Task: estimate the ML-DFT-r2SCAN result for SnTiO₄ (space group I4₁/a, no. 88).
Answer: density-of-states mass of conduction electrons 2.59 mₑ

Q: What does ML-DFT-r2SCAN give for K₆Rb₂NaLi₃Rh₄F₂₄ (space group P1̄, no. 2)?
A: The density-of-states mass of conduction electrons is 15.0 mₑ.

Task: estimate the ML-r2SCAN+rVV10 result for Al2CdS2O2 (space group C2).
Answer: density-of-states mass of conduction electrons 0.34 mₑ

Q: What does ML-DFT-r2SCAN give for Gd₂DySc₃Al₃Sb₃O₂₁ (space group Cm, no. 8)?
A: The density-of-states mass of conduction electrons is 1.07 mₑ.

Q: What does ML-r2SCAN+rVV10 give for Co₂H₇N₃O (space group P2₁/c, no. 14)?
A: The density-of-states mass of conduction electrons is 4.8 mₑ.

Q: What does ML-DFT-r2SCAN give for neodymium orthoantimonate (NdSbO₄) (space group P1̄, no. 2)?
A: The density-of-states mass of conduction electrons is 0.46 mₑ.

Q: What does ML-r2SCAN+rVV10 give for Ba₇B₄Se₁₃ (space group C2/c, no. 15)?
A: The density-of-states mass of conduction electrons is 3.2 mₑ.

Q: What does ML-DFT-r2SCAN give for LiYbGdBO₅ (space group P4/mmm, no. 123)?
A: The density-of-states mass of conduction electrons is 11.3 mₑ.

Task: estimate the ML-r2SCAN+rVV10 result for C₉H₁₁ClI₂O₄ (space group P2₁, no. 4).
Answer: density-of-states mass of conduction electrons 7.8 mₑ

Q: What does ML-DFT-r2SCAN give for NaYSi2O6 (space group C2/c)?
A: The density-of-states mass of conduction electrons is 0.50 mₑ.

Q: What does ML-DFT-r2SCAN give for PbScO₂F (space group P4mm, no. 99)?
A: The density-of-states mass of conduction electrons is 0.58 mₑ.

Task: estimate the ML-r2SCAN+rVV10 result for Cs₃SbSe₄ (space group Pnma, no. 62).
Answer: density-of-states mass of conduction electrons 0.80 mₑ

Task: estimate the ML-DFT-r2SCAN result for MnBeAl₄HgO₁₀ (space group P1̄, no. 2).
Answer: density-of-states mass of conduction electrons 6.6 mₑ

Task: estimate the ML-r2SCAN+rVV10 result for BiScGa2S6 (space group P21/m).
Answer: density-of-states mass of conduction electrons 1.95 mₑ

Q: What does ML-DFT-r2SCAN give for PbBi₂Ta₂O₉ (space group P6̄m2, no. 187)?
A: The density-of-states mass of conduction electrons is 0.99 mₑ.

Q: What does ML-DFT-r2SCAN give for Ca₂B₃P₄Pb₃F₃₁ (space group P6̄2m, no. 189)?
A: The density-of-states mass of conduction electrons is 4.6 mₑ.